compound & functional & dipole-induced potential shift at the interface [eV] \\
\hline
cubic ZnTe(110) on top of tetragonal KAgO(110) & ML-r2SCAN+rVV10 & 1.9 \\
Fm-3m CrN(100) on Aea2 Si2CN4(100) & ML-r2SCAN+rVV10 & -1.5 \\
hexagonal ZnS(0001)A [4H polytype] on top of rhombohedral CaPdF₆(011̄2) & ML-r2SCAN+rVV10 & -0.5 \\
cubic GaP(110) on top of CsLaSe₂(101̄4) [R3̄m] & ML-r2SCAN+rVV10 & 1.3 \\
orthorhombic Ti₉Se₂(010) on top of cubic MgAl₂O₄(111) & ML-r2SCAN+rVV10 & 3.3 \\
P21/m HfSe3(001) on P4/nmm BiOBr(001), fit 2 & ML-r2SCAN+rVV10 & -0.1 \\
P63/mmc InSe(0001) on I4/mmm Ba3In2O6(001) & ML-r2SCAN+rVV10 & 0.4 \\
rhombohedral InSe(0001) on top of cubic KBr(100) & ML-r2SCAN+rVV10 & 0.2 \\